Approximate values: calculated results with some random noise added.

Density functional theory with approximate DFT-HSE06 puts the metastable transition level below conduction band (+2/+1) for O on As's site next to interstitial H in zinc-blende AlAs (F-43m) at about 1.30 eV.
For the electron barrier from the first layer into the second of the ZnS1−xSex (x = 0.8125)/Zn0.875Cd0.125Se0.9375Te0.0625 heterojunction (substrate: GaAs(110)), approximate HSE06 + spin-orbit coupling yields about -0.04 eV.
Applied to Ge on C's site next to Ge on C's site in C (Fd-3m), approximate DFT-HSE06 gives the binding energy (positive if they attract) (between neutral defects) as -2.72 eV.
For the binding energy (positive if they attract) (between neutral defects) for the Li-Mg pair (Li_Al–Mg_Al) in aluminum nitride (AlN), the approximate DFT-HSE06 value is about 0.5 eV.
Note on monolayer GeBi2Te4 stacked on monolayer HfSe2 (remark: this method failed a lab check: barrier for holes): hole barrier from the lower sheet into the upper with approximate r2SCAN+rVV10 with HSE06 band edges is about -0.14 eV.
For Se for Si in the film (site 2, with 5 Ti and 3 Si as neighbours) at a contact of amorphous Ti0.50Si0.50 on Si, sample 1, the approximate HSE06 + spin-orbit coupling shift of the electron barrier is -0.01 eV.
With the approximate DFT-HSE06 functional, the binding energy (positive if they attract) (between neutral defects) for Ge on Si's site next to interstitial F in 4H-SiC (P63mc) works out to 0.62 eV.
For reference, the approximate DFT-r2SCAN transition level above valence band (+2/+1) for the N-vacancy pair (N_O–Va_O) in rutile GeO2 is 0.63 eV.
Within the approximate DFT-r2SCAN approximation, the migration barrier (in all three dimensions) for migration of the P_N–Va_N pair in titanium nitride (TiN) takes the value 3.6 eV.
For migration of the Y_Sn–Va_Sn pair in rutile SnO2 (P42/mnm, #136, q=-5) (remark: r2SCAN's barrier changed by -0.40 eV from the smaller supercell to the larger, so it may not be converged in the cell's size; The guest and the vacancy have formal charges of one sign, so they may repel, and be kept together only by the definition), the top of the highest hop in which the guest moves at the approximate DFT-HSE06 level of theory is 1.95 eV.
Based on approximate DFT-r2SCAN, the segregation energy at the deepest site for Al-doped Ti at 800 K is estimated at 0.08 eV.
The approximate DFT-HSE06 data give the transition level above valence band (+3/+1) for the C-Hf pair (C_N–Hf_Al) in aluminum nitride (AlN) as about 0.22 eV.
In the case of La on Ca's site next to interstitial H in CaF2 (Fm-3m) (remark: the host may rearrange around La_Ca–H_i(-1); the host may rearrange around La_Ca–H_i(-2)), the transition level above valence band (-1/-2) from approximate PBE0 is 10.01 eV.
Next is substitutional Be on Ge or Si sites at the Si0.5Ge0.5/Si(110) interface (1.19×10¹⁴ per cm²) (remark: the alloy is an ordered stand-in), where approximate DFT-HSE06 puts the segregation energy (from the interior of Si) at -0.72 eV.
The approximate DFT-HSE06 value of the metastable transition level below conduction band (-3/-4) for the C-Ta pair (C_O–Ta_Hf) in ferroelectric orthorhombic HfO2 is 0.32 eV.
Question: For Bi in place of Ge or Si at the interface of Ge on Si(111) (1.95×10¹⁴ per cm²), what is the segregation energy (from the interior of Ge) in approximate DFT-HSE06? Answer: -0.16 eV.
